Formula & Symmetry & Theory & Result \\
\hline
SrTa4InO8 & Pmm2 & ML-r2SCAN meta-GGA & estimated band gap 0.0 eV \\
Ir2VTe6 & C2/m, No. 12 & ML-r2SCAN meta-GGA & shear modulus G 37 GPa \\